Surrogate-model predictions

[ML-estimated HSE06] fluorite CaF2, complex of N on the F site and a Te atom occupying a F site (remark: shallow levels aren't counted): (+7/+5) level measured from the valence band maximum = 0.41 eV
[estimated HSE06] InGaZnO4 (space group P2/m), Fe on Ga's site next to interstitial N, an ordered alloy (remark: shallow levels aren't counted): thermodynamic charge transition level (+2/+1) from the valence band = 1.12 eV
[surrogate HSE06] zinc-blende InP, complex of B on the In sublattice and F substituting for P at nearest-neighbour separation (remark: shallow levels aren't counted): position of the +2/0 level above the VBM = 0.98 eV
[ML-HSE06] rhombohedral LaAlO3 (space group R-3c), substitutional Hf on the Al site as a nearest neighbour of Cu at a site normally held by Al (remark: shallow levels aren't counted): position of the +3/+2 level above the VBM = 0.03 eV
[ML-estimated HSE06] hexagonal La2O3 (space group P-3m1), single Mo atom replacing La and the Si-on-La substitution on neighbouring sites (remark: shallow levels aren't counted): transition level above valence band (-1/-2) = 4.59 eV
[surrogate HSE06] diamond, interstitial oxygen beside a germanium atom occupying a carbon site (remark: shallow levels aren't counted): +1/0 charge-state transition energy above the VBM = 0.24 eV
[estimated HSE06] zinc-blende ZnS (space group F-43m), Zr on Zn's site next to interstitial vanadium (V, which isn't a vacancy) (remark: shallow levels aren't counted): E(3+/2+) - E_VBM = 1.58 eV
[ML-estimated HSE06] 4H-SiC, nearest-neighbor pair of hydrogen replacing a silicon atom and germanium substituting for silicon (remark: shallow levels aren't counted): ε(0/-1) above the valence band maximum = 0.25 eV
[ML-HSE06] monoclinic ZrO2 (space group P21/c), indium replacing a zirconium atom next to lanthanum in place of one zirconium atom (remark: shallow levels aren't counted): transition level above valence band (+1/0) = 0.41 eV
[ML-estimated HSE06] silicon, S_Si-Na_i pair (remark: shallow levels aren't counted): location of ε(+1/0) above the valence band edge = 1.04 eV
[ML-estimated HSE06] rutile TiO2, Mg on Ti's site next to Sc on Ti's site (remark: shallow levels aren't counted): location of ε(-1/-3) above the valence band edge = 0.63 eV
[ML-predicted HSE06] wurtzite GaN, nearest-neighbour pair of Mn on the Ga sublattice and a single Mn atom replacing Ga (remark: shallow levels aren't counted): +2/+1 charge-state transition energy above the VBM = 0.47 eV
[ML-estimated HSE06] beta-Si3N4 (space group P63/m), one C atom in place of a host Si atom next to the Cd-on-Si substitution (remark: shallow levels aren't counted): ε(+1/0) referenced to the valence band edge = 0.34 eV
[ML-HSE06] B3 AlAs, Cu_i defect next to a single As vacancy (remark: shallow levels aren't counted): 0/-1 level, VBM-referenced = 1.9 eV
[estimated HSE06] zinc-blende GaP, one Nb atom in place of a host Ga atom paired with substitutional Li on the Ga site at nearest-neighbour distance (remark: shallow levels aren't counted): energy of the 0/-1 transition above the valence band top = 1.23 eV
[surrogate HSE06] cubic BN, Li on the B sublattice and a vacancy left by a missing B atom on neighbouring sites (remark: shallow levels aren't counted): transition level above valence band (-2/-3) = 3.63 eV